Learned estimates of DFT results for real and hypothetical materials:

Calculations on amorphous Si62Ge15Al12Mg11 oxide with ML-r2SCAN+rVV10 (remark: a learned potential made the glass) yield an E_form of -2.8 eV/atom.
With ML-r²SCAN, we obtain for a (211)-oriented surface of Al1 Li3 Pd4 [Im-3m] a specific surface energy of 1.4 J/m^2.
With ML-r²SCAN, we obtain for a (131)-oriented surface of Cu1 Nb2 Ni2 Zn3 [Fmmm] a specific surface energy of 2.0 J/m^2.
Calculations on O21 Pb6 Si3 Te1 [Pnn2] with ML-HSE06 yield an estimated bandgap of 1.7 eV.
With ML-RPBE, we obtain for a (103)-oriented surface of Au1 Ni2 Sc6 [Immm] an adsorption energy of atomic oxygen at the GGA-RPBE level of -3.4 eV.
With ML-r2SCAN+rVV10 with HSE06 band edges, we obtain for the LiAlO2 (100) (γ-LiAlO2 structure)/CuPd (110) interface a Schottky barrier to the conduction band of 2.7 eV.
Calculations on As1 Br1 Ga1 [P-3m1] with ML-r2SCAN+rVV10 yield an estimated bandgap of 0.9 eV.
With ML-RPBE, we obtain for a (11-1)-oriented surface of Fe3 Ga3 Si2 [P-1] an adsorption energy of atomic nitrogen at the GGA-RPBE level of -0.1 eV.
With ML-RPBE, we obtain for the (131) surface of LaHf2Sn [Cmcm] a CO adsorption energy using the revised PBE functional of Hammer, Hansen and Nørskov of -2.7 eV.
With ML-r²SCAN, we obtain for O1 P1 Sr1 Y1 [R-3m] an effective mass of electrons of 0.6 m_e.
With an ML model of a learned potential, we obtain for amorphous Ga–Sb–S (10 at.% Ga, 18 at.% Sb and 72 at.% S) a ρ_mass of 3.3 g/cc.
With ML-r2SCAN+rVV10, we obtain for La6 Mn1 Sb15 [P-1] a Drude plasma energy ħΩ_p of 2.2 eV.